Estimates from a network trained on simulations (not first-principles results):

- amorphous Al46Si39Mo15 oxide: ML-r2SCAN (remark: a learned potential made the glass) static k value 6.4
- a-Hf0.52Al0.48O0.808N0.635: ML-r2SCAN (remark: a learned potential made the glass) static k value 17
- amorphous Ge34Sb21Te45: ML-r2SCAN (remark: a learned potential made the glass) static k value 38
- a-(SnO2)0.48(ZnO)0.402(Ga2O3)0.117: ML-r2SCAN (remark: a learned potential made the glass) static k value 14
- a-Ge29As22Se31S18: ML-r2SCAN (remark: a learned potential made the glass) static k value 11
- a-(SiO2)0.4(ZrO2)0.331(B2O3)0.143(HfO2)0.126: ML-r2SCAN (remark: a learned potential made the glass) static k value 9
- amorphous In45Zn30Ga25 oxide: ML-r2SCAN (remark: a learned potential made the glass) static k value 14
- a-Hf0.87Al0.13O0.793N0.762: ML-r2SCAN (remark: a learned potential made the glass) static k value 23
- a-(In2O3)0.493(SnO2)0.328(ZrO2)0.179: ML-r2SCAN (remark: a learned potential made the glass) static k value 17
- amorphous Ge17P76Y7: ML-r2SCAN (remark: a learned potential made the glass) static k value 14
- a-Hf0.58Si0.42O0.615N0.923: ML-r2SCAN (remark: a learned potential made the glass) static k value 17
- a-(In2O3)0.923(HfO2)0.077: ML-r2SCAN (remark: a learned potential made the glass) static k value 16
- amorphous Al49Si31Mg17B3 oxide: ML-r2SCAN (remark: a learned potential made the glass) static k value 6.9
- amorphous Zr51Ti31Al18 oxide: ML-r2SCAN (remark: a learned potential made the glass) static k value 22
- a-(B2O3)0.515(TiO2)0.485: ML-r2SCAN (remark: a learned potential made the glass) static k value 8
- amorphous Al14Se72Te14: ML-r2SCAN (remark: a learned potential made the glass) static k value 13
- a-Nb12As20Se54S14: ML-r2SCAN (remark: a learned potential made the glass) static k value 12
- a-P7Se93: ML-r2SCAN (remark: a learned potential made the glass) static k value 9
- a-(SiO2)0.611(B2O3)0.299(P2O5)0.09: ML-r2SCAN (remark: a learned potential made the glass) static k value 3.8
- a-B33C10N33H24 (at.%, mass density 1.921 g cm⁻³): ML-r2SCAN (remark: a learned potential made the glass) static k value 5.3
- a-Ge11Sb46Se43: ML-r2SCAN (remark: a learned potential made the glass) static k value 29
- a-(ZnO)0.771(TiO2)0.188(Al2O3)0.042: ML-r2SCAN (remark: a learned potential made the glass) static k value 15
- amorphous Ga0.78Zr0.16Na0.06O1.52: ML-r2SCAN (remark: a learned potential made the glass) static k value 13
- amorphous Ba48Ta29Al23 oxide: ML-r2SCAN (remark: a learned potential made the glass) static k value 13
- amorphous Ta58Al42 oxide: ML-r2SCAN (remark: a learned potential made the glass) static k value 13
- a-(GeO2)0.68(TeO2)0.32: ML-r2SCAN (remark: a learned potential made the glass) static k value 10
- a-(Ta2O5)0.333(ZrO2)0.56(BaO)0.107: ML-r2SCAN (remark: a learned potential made the glass) static k value 20
- a-As19Sb14Se67: ML-r2SCAN (remark: a learned potential made the glass) static k value 15
- a-(Ga2O3)0.418(ZnO)0.326(SnO2)0.255: ML-r2SCAN (remark: a learned potential made the glass) static k value 13
- a-(La2O3)0.562(WO3)0.438: ML-r2SCAN (remark: a learned potential made the glass) static k value 21
- amorphous HfO2-ZrO2-Al2O3 (41.5 mol% ZrO2 and 9.3 mol% Al2O3, balance HfO2): ML-r2SCAN (remark: a learned potential made the glass) static k value 19
- a-(ZrO2)0.679(Ta2O5)0.258(HfO2)0.063: ML-r2SCAN (remark: a learned potential made the glass) static k value 22